{"formula": "Cs2CuVS4", "sg": "Fddd, #70", "xc": "ML-r2SCAN+rVV10", "formation energy [eV atom⁻¹]": -1.23}